Estimates, from a fitted model

# ML-estimated melting temperature [K]; ML-estimated volume per atom V₀ [Å³ per atom]; ML-estimated formation enthalpy [eV/atom]; ML-estimated highest phonon frequency [cm⁻¹]; ML-estimated polycrystalline bulk modulus [gigapascals]
Sr(ClO3)2 (strontium chlorate) 630 15.4 -0.87 1000 28.5
HfPt5 2200 15.7 -0.70 200 255
YAu2 1800 20 -0.81 170 109
Cd0.71Sr0.29F2 1400 14.1 -2.95 370 80
K0.56Cs0.44Cl 940 35 -2.29 150 17.2
BaCa3F8 1500 14.9 -4.24 370 72
Sb2Ir3OSe 1500 17.8 -0.47 470 154
Zn(AsBr6)Br (P-1, #2) 400 33 -0.59 290 10.7
ScI3 1000 38 -1.40 250 13.9
Cd0.27Sr0.73F2 1500 15.1 -3.72 370 75
Ho3Bi5 1400 29 -0.77 130 59
BaRu2 (Fd-3m, #227) 1300 21 0.18 260 96
VGa2 1300 15.3 -0.21 300 110
Li57Ru13 660 16.8 0.06 440 30.2
ZnInScSe4 1400 25 -1.14 280 47.4
K2LaI5 820 42 -1.71 140 13.7
Be12Tc (I4/mmm, #139) 1900 8.5 -0.13 830 141
HfCu2 1400 15.0 -0.18 210 133
Sr5La2V2Zn2N10 1700 15.7 -1.13 810 99
CaBiF5 1100 13.7 -3.13 470 59
Br5GdRb2 910 36 -2.13 180 15.7
NiSb3 950 23 -0.17 230 88
Sc3V9Bi8TeSe6 1400 21 -0.64 280 66
Zn1.31Pt0.69 1300 15.5 -0.47 210 136
Nd3Tl5 1400 27 -0.54 130 55
PrFe2 1300 17.7 -0.01 240 82
CsHg5F11 770 16.3 -1.75 410 60
CoI3 560 34 -0.26 220 14.0
Ti2Ni7 1600 11.6 -0.41 280 192
Cu2Au (P6/mmm) 1300 13.5 -0.07 220 157
Pd2Pt3Se6S2 1100 19.4 -0.35 310 60
K3LaBr6 900 37 -2.14 180 14.3